Machine-learning estimates for materials that may not exist.

| formula | symmetry | method | remark | predicted direct gap Eg,dir with spin-orbit coupling included [eV] |
|---|---|---|---|---|
| Na5SbO5 | C2/m | ML-HSE | - | 3.58 |
| Cs2Gd4SnTe7S2 | Cmc21 | ML-r²SCAN+rVV10 | - | 0.65 |
| Cu₂LaO₆S | R3̄, no. 148 | ML-r²SCAN | - | 0.78 |
| Ca₂GaO₁₀ScTa₂ | P1̄, no. 2 | ML-r²SCAN | - | 4.30 |
| C₃N₃O₃RbZn | Pnma, no. 62 | ML-HSE | - | 6.40 |
| M′-O₄SmTa | - | ML-GW (G0W0 from r²SCAN) | 4f levels left out | 6.53 |
| potassium yttrium mercury sulfide (KYHgS₃) | Cmcm, no. 63 | ML-HSE | - | 2.76 |
| lithium strontium technetium nitride (LiSr₂TcN₄) | P2₁/m, no. 11 | ML-HSE | - | 2.48 |
| CsCuInGaTe4 | I-4 | ML-GW (G0W0 from r²SCAN) | - | 1.50 |
| potassium thallium cerium telluride (K₃TlCe₂Te₆) | C2/m, no. 12 | ML-r²SCAN+rVV10 | - | 0.36 |
| AgAl₅BePoS₇Se | P1̄, no. 2 | ML-r²SCAN+rVV10 | - | 2.29 |
| Rb10Te4S | I4/m | ML-r²SCAN+rVV10 | - | 2.15 |
| GeKS₄Y | P2₁/m, no. 11 | ML-HSE | - | 3.31 |
| K8Sn3GeBr6F18 | P21/c | ML-r²SCAN+rVV10 | - | 3.51 |
| Ag₂NbO₆Sb | P4/mmm, no. 123 | ML-r²SCAN | - | 1.58 |
| AuBiCaO₄ | C2/m, no. 12 | ML-HSE | - | 2.41 |